Values estimated by a neural network for possibly hypothetical materials (not first-principles results)

formula; symmetry; case; method; remark; result
In4GeSb2Te; I-42m, no. 121; neutral V_Ge, Ge-rich; ML-r²SCAN+rVV10; -; defect formation enthalpy ΔH_f 1.86 eV
Sr4UBi4; C2/m; -; ML-r²SCAN+rVV10; -; formation energy -0.93 eV per atom
Cu(111)/LaInO3(010); -; -; ML-r²SCAN+rVV10; this method failed a lab check; ideal work of separation (W_sep) 2.00 J m-2
La8Ge5Se; I-4, no. 82; neutral V_Ge, Ge-rich; ML-DFT-r2SCAN; -; defect formation enthalpy ΔH_f 3.03 eV
AgIn2PS2; I-4m2, no. 119; (001) slab, from the bulk band edges; ML-DFT-HSE06; -; ionization energy 5.80 eV
Mo(110)/baddeleyite-type ZrO2(111); -; -; ML-r²SCAN+rVV10; this method failed a lab check; ideal work of separation (W_sep) 1.86 J m-2
Mo-Fe-Ru-Be compound MoFeRuBe; F-43m, no. 216; (111) slab; ML-DFT-r2SCAN; -; specific surface energy 2.84 J m-2
Cu(111)/TiSi(110); -; -; ML-r²SCAN+rVV10; this method failed a lab check; ideal work of separation (W_sep) 2.86 J m-2
Ga7Ge2; Ibam; (130) surface; ML-DFT-r2SCAN; -; specific surface energy 0.53 J m-2
Al2Ga2Ag6Sb3P3; Cmc21; -; ML-DFT-r2SCAN; -; static relative permittivity 20.1
film of ZrN(100) on NaRhO2(0001); -; -; ML-r²SCAN+rVV10; this method failed a lab check; separation work 0.64 J m-2
Rh5P3 (rhodium phosphide); Pbam, no. 55; (041) slab; an ML model of the study of adsorption in HSE06 (starting from r²SCAN's structures); -; HSE06 adsorption energy of CH3 0.43 eV
Fr2TlFeF6 (francium thallium iron fluoride); Fm-3m, no. 225; -; ML-r²SCAN+U; without LO-TO splitting; highest phonon wavenumber at q = 0 (without LO–TO splitting) 494 cm-1
film of In(101) on AlSb(100), coincidence cell 2; -; -; ML-r²SCAN+rVV10 with HSE06 band edges; this method failed a lab check; electron injection barrier 1.10 eV
body-centered cubic vanadium metal; -; single arsenic impurity atom; ML-DFT-r2SCAN; -; dissolution energy from the elemental solute -1.66 eV
Au2(Se2O5)(SeO3)2; C2/c, no. 15; Sr_Au; ML-DD-RSH-CAM; further charges may be stable; (0/+1) donor level above the valence band 1.12 eV